Predictions of a model fitted to DFT (not first-principles results)

We ran ML-DFT (r2SCAN) on an OsZr8(20-1) slab in #12 and found that its surface energy is 1.67 J/m2.

When an AsMnNi(20-21) slab in #189 is calculated with ML-DFT (r2SCAN), the surface energy is 1.03 J/m2.

We ran ML-r²SCAN+rVV10 on the (12-1) surface of Gd(SH)2Cl in P21/m and found that its surface energy is 0.35 J/m2.

We ran ML-DFT (r2SCAN) on the (10-10) surface of K3O in R-3c and found that its surface energy is 0.09 J/m2.

We ran ML-DFT (r2SCAN) on an ordered Zr0.75Ti0.25O2(111) slab in #42 and found that its surface energy is 1.21 J/m2.

When a CaN3Nb2O3Y(021) slab in #6 is calculated with ML-DFT (r2SCAN), the surface energy is 1.41 J/m2.

We ran ML-DFT (r2SCAN) on a NSc3Zr(0001) slab in #160 and found that its surface energy is 1.43 J/m2.

When a Bi3Cu6K2P5Ti13(111) slab in #99 is calculated with ML-DFT (r2SCAN), the surface energy is 1.03 J/m2.

When a B2F2MgO3(100) slab in #132 is calculated with ML-DFT (r2SCAN), the surface energy is 0.58 J/m2.

When the (001) surface of LiGeTe2 in P2/m is calculated with ML-DFT (r2SCAN), the surface energy is 0.18 J/m2.

When a B4C4Co2Mo9(10-10) slab in #187 is calculated with ML-DFT (r2SCAN), the surface energy is 2.88 J/m2.

We ran ML-DFT (r2SCAN) on a F4NaO2Re(101) slab in #113 and found that its surface energy is 0.14 J/m2.

We ran ML-DFT (r2SCAN) on the (4-11) surface of ZnHf2Zr3Ta2O16 in P-1 and found that its surface energy is 1.19 J/m2.

When an ordered Hf0.5Zr1.5C(0001) slab in #187 is calculated with ML-r²SCAN+rVV10, the surface energy is 1.82 J/m2.

We ran ML-DFT (r2SCAN) on a Hf4O(11-20) slab in #148 and found that its surface energy is 2.10 J/m2.

When the (111) surface of (H3O)Al(H5O2)F5·2H2O in Pc is calculated with ML-r²SCAN+rVV10, the surface energy is 0.42 J/m2.